Mn₂AlO₆ (P3̄1m) was studied in ML-r2SCAN+U, where its DOS at the Fermi level equals 0.469 per eV per atom. BaAgN (P4/nmm) was studied in ML-r2SCAN, where its DOS at the Fermi level equals 0.124 per eV per atom. Within ML-revTPSS, TaZr₃N₄ (R3̄m) is found to have a DOS at the Fermi level of 0.342 per eV per atom. Within ML-r2SCAN, Nb₆MnRh (I4/mmm) is found to have a DOS at the Fermi level of 0.76 per eV per atom. Within ML-r2SCAN, Sr₆IrRhAu₂ (C2/m) is found to have a DOS at the Fermi level of 0.472 per eV per atom. Within ML-r2SCAN, Hf17MnNi11 (Cm) is found to have a DOS at the Fermi level of 0.78 per eV per atom. Within ML-r2SCAN, ZrCrGa5 (P4/mmm) is found to have a DOS at the Fermi level of 0.335 per eV per atom. Ga2BiSb (I-42d) was studied in ML-rev-vdW-DF2, where its DOS at the Fermi level equals 0.0128 per eV per atom. Within ML-r2SCAN+rVV10, orthorhombic dimolybdenum carbide is found to have a DOS at the Fermi level of 0.516 per eV per atom. Within ML-r2SCAN, Cu4F (Cmcm) is found to have a DOS at the Fermi level of 0.234 per eV per atom. Within ML-r2SCAN, Ra₂Cu₃O₄I₂ (I4/mmm) is found to have a DOS at the Fermi level of 0.136 per eV per atom. NaHg₈ (P6/mmm) was studied in ML-r2SCAN, where its DOS at the Fermi level equals 0.296 per eV per atom.